Estimated by a model fitted to DFT

* wurtzite GaN, nearest-neighbour configuration of an extra Fe atom between lattice sites and one Si atom in place of a host Ga atom: ML-estimated HSE06 (remark: shallow levels aren't counted) transition level above valence band (+3/+2) 0.35 eV
* zinc-blende ZnS, Ti_Zn substitutional defect adjacent to Li occupying one Zn site: surrogate HSE06 energy lowering upon pairing, Li_Zn(-1) + Ti_Zn(0) → Li_Zn–Ti_Zn(-1) 0.05 eV
* α-quartz SiO2, complex of an extra Cu atom between lattice sites and the V_O defect at nearest-neighbour separation: estimated HSE06 pair binding energy for a Fermi level at the conduction band's bottom 0.86 eV
* HfO2 (Pca21), Al_Hf substitution next to Se replacing an O atom: surrogate HSE06 stabilization energy of the pair in Al_Hf(+1) + Se_O(+4) → Al_Hf–Se_O(+5) 3.88 eV